Formula & Space group & Theory & FM stabilisation energy against the most favourable competing order [meV per magnetic atom] \\
\hline
monoclinic Sr₂MnAlO₅ & P2, #3 & ML-r²SCAN & -30 \\
YbCr2 & Fd-3m & ML-r²SCAN & -259 \\
monoclinic Sr₂TaVO₆ & P2₁/c, #14 & ML-r2SCAN+U & -19 \\
Eu2Cd4Co3O15 & Cmcm & ML-r2SCAN+U+rVV10 & -3 \\
CuPdMn2O6 & R-3 & ML-r2SCAN+U+rVV10 & -8 \\
orthorhombic MnAg₃Ni₄ & Immm, #71 & ML-r²SCAN & 3 \\
Cr4Ru2PtO14 & R-3m & ML-r2SCAN+U & -36 \\
tetragonal Ag₆CrSiO₈ & I4₁/amd, #141 & ML-r²SCAN & 0 \\
monoclinic NiMgO₂ & P2₁/c, #14 & ML-r2SCAN+U & -47 \\
tetragonal PaCuIr₂ & P4/mmm, #123 & ML-r²SCAN & 1 \\
trigonal NaTaB₄MoC & P3̄m1, #164 & ML-r²SCAN & -1 \\
triclinic Mn₁₂Mo₁₁O₃₃(CO₃) & P1, #1 & ML-HSE06 & -93 \\